AsBa4Br2Sb(001) (P2/m, monoclinic) by an ML model of the study of adsorption in HSE06 (starting from r2SCAN+rVV10's structures) → E_ads of CO (HSE06) -0.27 eV
BeHgO16Tc4 (P-3, trigonal) by ML-DFT (r2SCAN) → valence-band hole effective mass 7.0 m₀
TaNbN (P4/nmm), N and Ta on each other's sites, charge: 0 by ML-DFT (r2SCAN) → antisite pair formation energy (nearby sites) 9.11 eV
PdSn4 on GaN(10-10) by ML-r2SCAN with HSE06 band edges (remark: this method failed a lab check) → n-type Schottky barrier height 1.06 eV
Co2GeSc(10-13) (P6_3/mmc, hexagonal) by an ML model of the study of adsorption in HSE06+D4 (starting from r2SCAN's structures) → ΔE_ads of O (HSE06-D4) -2.15 eV
ZrS5 (Cmcm), neutral S vacancy, S-rich by ML-r2SCAN+rVV10 → E_form 0.52 eV
matlockite-type neodymium oxychloride, Se at the Cl position by ML-r2SCAN with HSE06 band edges (remark: further charges may be stable; 4f levels left out) → donor level (+/0) above Ev 1.65 eV
V3Bi on amorphous Al2O3 by ML-DFT (r2SCAN) (remark: a learned potential made the glass) → work of separation with slabs frozen at the interface geometry 0.40 J m-2
O dissolved in Ru at 550 K by ML-DFT (r2SCAN) → free energy of solute segregation to grain boundaries -1.47 eV
bilayer TaTi2Te3 by ML-r2SCAN+rVV10 (remark: this method failed a lab check) → reversible work of separation per unit interface area 0.390 J m-2
K2Mg2O15Si6 (Cmc2_1, orthorhombic) by ML-DFT (r2SCAN) → ΔEf -2.97 eV/atom
SrTiO3/BiGaO3, strained to LaGaO3 (001) by an ML model of a dielectric-dependent hybrid + spin-orbit coupling (remark: this method failed a lab check) → VBO (SrTiO3 − BiGaO3) -0.73 eV
Fm-3m Ag (100) on P-3m1 Cs2PtC2 (10-10) by ML-r2SCAN+rVV10 (remark: this method failed a lab check) → work of separation (WoS) 0.38 J m-2
Si covered by a-Dy0.6Ge0.4O1.63Cl0.18 by ML-r2SCAN with hybrid band edges (remark: a learned potential made the glass; this method failed a lab check; 4f levels left out) → CBO (Dy0.6Ge0.4O1.63Cl0.18 − Si) 1.29 eV
C5H5CdIN6O (P2_1/c, monoclinic) by ML-r2SCAN+rVV10 → electron band mass 8.2 m₀
YScO3/PbZr0.75Sn0.25O3, strained to SrTiO3 (001) by an ML model of a dielectric-dependent hybrid + spin-orbit coupling (remark: this method failed a lab check) → CBO (PbZr0.75Sn0.25O3 − YScO3) -2.97 eV
Zr in Rh at 600 K by ML-DFT (r2SCAN) → free energy of solute segregation to grain boundaries -0.56 eV
Br5I2SiZr (C2/m, monoclinic) by ML-DFT (r2SCAN) (remark: without LO-TO splitting) → top zone-centre optical mode 470 cm^-1
BaCs2SSnTe3 (Pc, monoclinic) by ML-r2SCAN and r2SCAN+rVV10 → clamped-ion dielectric permittivity ε(∞) 4.81
Sr3Zn (Cmcm, orthorhombic) by ML-DFT (r2SCAN) → bulk modulus B 15.5 GPa
amorphous GaAsSe (atomic ratio Ga:As:Se = 30:29:41) by ML-r2SCAN+rVV10 (remark: a learned potential made the glass) → E_form -0.36 eV/atom
Tl (0001)/KBr (001) (rock salt structure) stack by ML-r2SCAN+rVV10 with HSE06 band edges → n-type Schottky barrier height 2.12 eV
Al3Ba2Ru (P-62m, hexagonal) by ML-hybrid DFT (HSE06) → predicted band-gap energy 0.00 eV
Ag7In16Pd2Pt14Rh (C2/m, monoclinic) by ML-DFT (r2SCAN) → ħω_p 4.79 eV
BeH7KOs(100) (C222_1, orthorhombic), from the bulk band edges by ML-DFT (r2SCAN) → IP 6.00 eV
AlAs0.5625Sb0.4375/MgS, strained to Zn0.125Cd0.875Se (001) by ML-HSE06 + spin-orbit coupling (remark: this method failed a lab check) → CBO (MgS − AlAs0.5625Sb0.4375) 0.10 eV
Sr2SnMo7W7S28 (P-6m2) by ML-r2SCAN+rVV10 → shear modulus of elasticity 30.8 GPa
Cu3Ni4V(301) (I4/mmm, tetragonal) by ML-DFT (r2SCAN) → work function Φ 4.94 eV
Ge3N4 (P31c), Sc on Ge's site by ML-hybrid DFT (HSE06) (remark: further charges may be stable) → acceptor level (0/−) above Ev 0.77 eV
BGeO5P (P-1, triclinic) by ML-DFT (r2SCAN) → clamped-ion dielectric permittivity ε(∞) 3.13
PbHf0.75Sn0.25O3/LaGaO3, strained to BiYO3 (001) by an ML model of a dielectric-dependent hybrid + spin-orbit coupling (remark: this method failed a lab check) → VBO (PbHf0.75Sn0.25O3 − LaGaO3) 0.56 eV
monolayer WSe2 on Zn(0001) by ML-r2SCAN+rVV10 → unrelaxed interfacial cleavage energy 0.43 J m-2